Calculated results with some random noise added

Calculations on a La atom occupying a Zr lattice site neighboring a Nb atom occupying a Zr lattice site in monoclinic ZrO2 with approximate HSE06 hybrid DFT (remark: the host may rearrange around La_Zr–Nb_Zr(+2); the host may rearrange around La_Zr(+1)) yield a binding energy (La_Zr (q = +1) + Nb_Zr (q = +1) → (La_Zr-Nb_Zr) (q = +2), isolated defects minus complex) of 0.21 eV. With approximate HSE06 hybrid DFT, we obtain for N on O's site next to N on O's site in alpha-Al2O3 [R-3c] a binding energy (N_O (q = -1) + N_O (q = 0) → (N_O-N_O) (q = -1), isolated defects minus complex) of 0.26 eV. With approximate HSE06 hybrid DFT, we obtain for a S atom occupying an As lattice site neighboring a Te atom occupying an As lattice site in GaAs (remark: the host may rearrange around S_As–Te_As(0)) a binding energy (neutral defects, isolated defects minus complex) of -0.16 eV. Calculations on a F atom occupying an O lattice site neighboring a native O interstitial in HfZrO4 [Pc] (alloy with ordered site occupancy) with approximate HSE06 hybrid DFT (remark: the host may rearrange around F_O–O_i(+2)) yield a binding energy (F_O (q = +1) + O_i (q = +1) → (F_O-O_i) (q = +2), isolated defects minus complex) of -0.04 eV. With approximate HSE06 hybrid DFT, we obtain for O on a lattice site neighboring P on a lattice site in C [Fd-3m] a binding energy (O_C (q = -1) + P_C (q = 0) → (O_C-P_C) (q = -1), isolated defects minus complex) of 5.41 eV. Calculations on C on O's site next to Ti on Hf's site in HfO2 [Pca21] with approximate HSE06 hybrid DFT yield a binding energy (C_O (q = -2) + Ti_Hf (q = 0) → (C_O-Ti_Hf) (q = -2), isolated defects minus complex) of 0.64 eV. With approximate HSE06 hybrid DFT, we obtain for a Mg atom occupying a Zn lattice site neighboring a Sn atom occupying a Zn lattice site in ZnO a binding energy (Mg_Zn (q = 0) + Sn_Zn (q = +2) → (Mg_Zn-Sn_Zn) (q = +2), isolated defects minus complex) of -0.25 eV. With approximate HSE06 hybrid DFT, we obtain for a F atom occupying an O lattice site neighboring a F atom occupying an O lattice site in wurtzite BeO a binding energy (F_O (q = +1) + F_O (q = +1) → (F_O-F_O) (q = +2), isolated defects minus complex) of -0.94 eV. With approximate HSE06 hybrid DFT, we obtain for a C atom occupying a Si lattice site neighboring a C atom occupying a Si lattice site in zinc blende SiGe (alloy with ordered site occupancy) (remark: C_Si–C_Si can rearrange into a lower defect; C_Si(0) can rearrange into a lower defect) a binding energy (neutral defects, isolated defects minus complex) of -0.26 eV. Calculations on an As atom occupying a N lattice site neighboring an O atom occupying a N lattice site in GaN with approximate HSE06 hybrid DFT yield a binding energy (As_N (q = +1) + O_N (q = +1) → (As_N-O_N) (q = +2), isolated defects minus complex) of 0.12 eV. Calculations on a Ga atom occupying a Si lattice site neighboring a Ge atom occupying a Si lattice site in quartz (SiO2) [P3221] with approximate HSE06 hybrid DFT yield a binding energy (Fermi level at the valence band maximum, isolated defects minus complex) of -0.29 eV. Calculations on Si on N's site next to a vacancy of N in beta-Si3N4 [P63/m] with approximate HSE06 hybrid DFT yield a binding energy (Fermi level in the middle of the gap, isolated defects minus complex) of 1.71 eV. With approximate HSE06 hybrid DFT, we obtain for a Zn-on-Ga antisite neighboring a Zn-on-Ga antisite in InGaZnO4 [P2/m] (alloy with ordered site occupancy) a binding energy (Zn_Ga (q = -1) + Zn_Ga (q = -1) → (Zn_Ga-Zn_Ga) (q = -2), isolated defects minus complex) of -0.48 eV. Calculations on Pt on a lattice site neighboring Te on a lattice site in Si with approximate HSE06 hybrid DFT yield a binding energy (Pt_Si (q = 0) + Te_Si (q = +1) → (Pt_Si-Te_Si) (q = +1), isolated defects minus complex) of 1 eV. Calculations on a La monovacancy neighboring a H interstitial in hexagonal La2O3 with approximate HSE06 hybrid DFT yield a binding energy (V_La (q = -3) + H_i (q = +1) → (V_La-H_i) (q = -2), isolated defects minus complex) of 1.36 eV. Calculations on a B-on-N antisite neighboring a B-on-N antisite in h-BN [P63/mmc] with approximate HSE06 hybrid DFT yield a binding energy (B_N (q = -1) + B_N (q = 0) → (B_N-B_N) (q = -1), isolated defects minus complex) of 2.88 eV. With approximate HSE06 hybrid DFT, we obtain for Ga on In's site next to Mo on In's site in bixbyite In2O3 [Ia-3] a binding energy (Ga_In (q = 0) + Mo_In (q = +3) → (Ga_In-Mo_In) (q = +3), isolated defects minus complex) of 0.05 eV. With approximate HSE06 hybrid DFT, we obtain for an Al atom occupying a Ge lattice site neighboring a F atom occupying an O lattice site in hexagonal GeO2 a binding energy (Al_Ge (q = -1) + F_O (q = +1) → (Al_Ge-F_O) (q = 0), isolated defects minus complex) of 1.42 eV. Calculations on a Nb atom occupying a Mo lattice site neighboring an O atom occupying a S lattice site in 2H-MoS2 with approximate HSE06 hybrid DFT yield a binding energy (Nb_Mo (q = -1) + O_S (q = 0) → (Nb_Mo-O_S) (q = -1), isolated defects minus complex) of 0.09 eV. With approximate HSE06 hybrid DFT, we obtain for Mg on Ga's site next to N on O's site in β-Ga2O3 [C2/m] a binding energy (Mg_Ga (q = -1) + N_O (q = +1) → (Mg_Ga-N_O) (q = 0), isolated defects minus complex) of -0.08 eV. With approximate HSE06 hybrid DFT, we obtain for N on O's site next to interstitial H in HfSiO4 [I41/amd] (remark: N_O–H_i(-2) is lower with its parts further apart) a binding energy (N_O (q = -1) + H_i (q = -1) → (N_O-H_i) (q = -2), isolated defects minus complex) of -0.87 eV. Calculations on an As atom occupying a Si lattice site neighboring a N interstitial in 4H-SiC with approximate HSE06 hybrid DFT (remark: N_i can rearrange into a lower defect) yield a binding energy (Fermi level at the valence band maximum, isolated defects minus complex) of -0.59 eV. With approximate HSE06 hybrid DFT, we obtain for a P atom occupying a Si lattice site neighboring a Zr monovacancy in ZrSiO4 [I41/amd] (remark: P_Si–v_Zr can rearrange into a lower defect; v_Zr(-4) may not be converged) a binding energy (P_Si (q = +1) + V_Zr (q = -4) → (P_Si-V_Zr) (q = -3), isolated defects minus complex) of 1.47 eV. With approximate HSE06 hybrid DFT, we obtain for a B atom occupying a Si lattice site neighboring an O-on-N antisite in Si2N2O [Cmc21] a binding energy (B_Si (q = 0) + O_N (q = +1) → (B_Si-O_N) (q = +1), isolated defects minus complex) of 1.02 eV.